Q: What does ML-r2SCAN+rVV10 with HSE06 band edges give for the cubic SnTe(100)/hexagonal AlN(10-10) heterojunction?
A: The valence offset (film less substrate) is 3.03 eV.

Task: estimate the ML-r2SCAN+rVV10 with HSE06 band edges result for R-3m TlBiS2(01-12) on P63/mmc CuScO2(11-22).
Answer: valence offset (film less substrate) 0.62 eV

Task: estimate the ML-r2SCAN+rVV10 with HSE06 band edges result for the anti-bixbyite Mg3P2(110)/trigonal Te(10-10) heterojunction.
Answer: valence offset (film less substrate) -1.15 eV

Task: estimate the ML-r2SCAN+rVV10 with HSE06 band edges result for P4/nmm AcOBr(001) on Fd-3m Ge(100).
Answer: valence offset (film less substrate) -3.12 eV

Q: What does ML-r2SCAN+rVV10 with HSE06 band edges give for the tetragonal SnO2(110)/cubic SiC2N4(100) heterojunction, fit 2?
A: The valence offset (film less substrate) is -1.39 eV.

Task: estimate the ML-r2SCAN+rVV10 with HSE06 band edges result for Cmme Pb2OClF(001) on P4/ncc Sr3SiO5(110).
Answer: valence offset (film less substrate) -0.97 eV

Task: estimate the ML-r2SCAN+rVV10 with HSE06 band edges result for the orthorhombic CaTiO3(010)/cubic LaN(100) heterojunction.
Answer: valence offset (film less substrate) -1.82 eV

Q: What does ML-r2SCAN+rVV10 with HSE06 band edges give for the rhombohedral BaSiF6(11-20)/tetragonal CuInSe2(103) heterojunction, fit 2?
A: The valence offset (film less substrate) is -5.38 eV.